## C$_{11}$H$_{11}$BF$_{2}$O$_{3}$Se (P$\bar{1}$, No. 2)
ML-r²SCAN + SOC results
conduction-band spin splitting: 0.0 meV